formula  symmetry  functional  highest spin moment in any atom-centred sphere [Bohr magnetons]
AgNi₃Pt₁₂  P4/mmm  ML-r²SCAN  1.1
F₂Ni₅Si  I4/mcm  ML-r²SCAN  0.4
FeNi3Al2  P-3m1  ML-r²SCAN  3.0
BaCo₂Ga₆LaPt₂₆  P4/mmm  ML-r²SCAN  2.4
Fe₄Mg₃MnMo₄O₁₆  Cm  ML-r²SCAN+U  4.0
C₂MoN₂TaZr₄  Pmma  ML-r²SCAN  0.3
Cu₅Ga₂Sr  Immm  ML-r²SCAN  0.3
MoO₆Pb₂Sc  I4/mmm  ML-r²SCAN+U  0.6
CaLa₅O₁₆Re₃  P1̄  ML-r²SCAN  0.7
FeNiSr  Imma  ML-r²SCAN  2.9
Fe₃Ga₁₆Pt₄RhY₄  P4/mmm  ML-r²SCAN  2.3
copper nickel tin selenide  C2  ML-r²SCAN  1.2